# Predictions of a model fitted to DFT for real and hypothetical materials

## ZnCO3·5H2O [P2_1/c]
ML-r²SCAN and r²SCAN+rVV10 results
εs: 5.38